Estimated by a model fitted to DFT

[surrogate r²SCAN+rVV10] hexagonal Zr(10-10)/cubic Cu3Au(100) interface: work of separation = 3.65 J/m²
[surrogate r²SCAN+rVV10] hexagonal Ti2InN(0001)/orthorhombic ZrGeTe4(010) interface (remark: this method failed a lab check: work of separation): work of separation = 2.62 J/m²
[surrogate r²SCAN+rVV10] Fm-3m Cu(100) on I4/mcm CuAl2(101): work of separation = 2.93 J/m²
[surrogate r²SCAN+rVV10] hexagonal Ti(0001)/cubic YbHg(110) interface: work of separation = 2.77 J/m²
[surrogate r²SCAN+rVV10] orthorhombic Ir2Si(100)/trigonal PtSe2(0001) interface: work of separation = 1.72 J/m²
[surrogate r²SCAN+rVV10] bcc Na(100)/hexagonal Mn5Ge3(10-10) interface: work of separation = 1.14 J/m²
[surrogate r²SCAN+rVV10] L12 VIr3(111)/hexagonal Mo2GaC(0001) interface: work of separation = 5.87 J/m²
[surrogate r²SCAN+rVV10] trigonal TiTe2(0001)/perovskite LaRhO3(110) interface (remark: this method failed a lab check: work of separation): work of separation = 0.72 J/m²
[surrogate r²SCAN+rVV10] cubic ErAuSn(110)/cubic Si(110) interface: work of separation = 2.31 J/m²
[surrogate r²SCAN+rVV10] α-Pt2Si(100)/C49 ZrSi2(010) interface: work of separation = 3.23 J/m²
[surrogate r²SCAN+rVV10] cubic ZrIr3(111)/α2-Ti3Al(0001) interface: work of separation = 5.66 J/m²
[surrogate r²SCAN+rVV10] rock-salt LiI(111)/trigonal InSiTe3(0001) interface: work of separation = 0.34 J/m²
[surrogate r²SCAN+rVV10] Cu3Au(111) on Ta2O5(110) (B-type pentoxide structure) (remark: this method failed a lab check: a work of adhesion's change between two substrates): work of separation = 1 J/m²
[surrogate r²SCAN+rVV10] hexagonal ZnO(10-10)/rhombohedral RbHoSe2(10-11) interface: work of separation = 0.68 J/m²
[surrogate r²SCAN+rVV10] orthorhombic NiSi(111)/tetragonal Hf3Ge2(110) interface: work of separation = 4.02 J/m²
[surrogate r²SCAN+rVV10] cubic TaN(100)/SiO2(100) [P4_12_12] interface (remark: this method failed a lab check: work of separation): work of separation = 2.39 J/m²
[surrogate r²SCAN+rVV10] cubic LuS(100)/cubic CoGa(110) interface: work of separation = 2.14 J/m²
[surrogate r²SCAN+rVV10] hexagonal YB2(10-11)/cubic NaCl(110) interface (remark: this method failed a lab check: work of separation): work of separation = 0.61 J/m²
[surrogate r²SCAN+rVV10] tetragonal Ba2Nb5O9(001)/cubic ScAl3(100) interface: work of separation = 1.85 J/m²
[surrogate r²SCAN+rVV10] Pnma PtGe(101) on P-6m2 MoC(11-20): work of separation = 3.11 J/m²
[surrogate r²SCAN+rVV10] orthorhombic Ni2Ge(001)/rhombohedral YOF(01-12) interface (remark: this method failed a lab check: work of separation): work of separation = 1.15 J/m²
[surrogate r²SCAN+rVV10] P63/mmc Li3As(10-10) on F-43m InAs(111)A: work of separation = 1.04 J/m²
[surrogate r²SCAN+rVV10] cubic SrMg(100)/tetragonal Mo5Si3(101) interface: work of separation = 2.39 J/m²
[surrogate r²SCAN+rVV10] L12 HfIr3(111)/hexagonal Pd2Si(0001) interface: work of separation = 3.96 J/m²